These notes report only estimates from a machine-learned model of what the named methods would give, not calculations or measurements. Some random noise has been added.

If you need the pair stabilization energy (energy saved by combining two neutral defects into a neutral complex) for the first-neighbour pair formed by interstitial Au and a single Li interstitial in Si (Fd-3m), estimated HSE06 gives 0.5 eV.
Result for Ni substituting for Ge in the first coordination shell of a single Nb atom replacing Ge in SiGe (F-43m), estimated HSE06 level, binding energy (neutral pair relative to its separate neutral parts, positive if bound): 1.76 eV.
The estimated HSE06 data give the defect-pair binding energy for the C_Ge substitutional defect as a nearest neighbour of interstitial Cr in SiGe, ordered as zinc blende (the real alloy is random) (remark: all defects neutral) as 0.5 eV.
Estimated HSE06 predicts the pair stabilization energy (energy saved by combining two neutral defects into a neutral complex) for the H interstitial adjacent to the Zn_i defect in SiGe to be 1.5 eV.
Entry for Li at an interstitial site at the buried interface of Rh2Sn-covered Si(111) (remark: an idealized interface): estimated r2SCAN dopant segregation energy (positive if the dopant prefers the semiconductor interior to every interface site) = about -1.1 eV.
Note on an interface holding 1.0e15 S atoms per square centimetre between Al(111) and MgF2(110) (rutile structure) (remark: this method failed a lab check: a work of adhesion's change between two substrates): relaxed separation work (lower of the values for leaving the impurity on the film or on the substrate) with estimated r2SCAN+rVV10 is 0.5 J/m2.
The trapping energy (energy released when the neutral cluster binds one more neutral interstitial) that estimated HSE06 assigns to the defect in Ge made by adding interstitial Nb to the P4V cluster is about 2.9 eV.
As for a vacant Mo site and the Si-on-S substitution in adjacent positions in the bulk 2H-MoS2 lattice, the pair binding energy (neutral charge states, negative if unbound) with estimated HSE06 comes out at about 2.8 eV.
Estimated defect-pair binding energy (all species neutral, positive for attraction) for the first-neighbour pair formed by S substituting for O and an extra Ru atom between lattice sites in HfO2 (Pca21) (estimated HSE06): 1.2 eV.
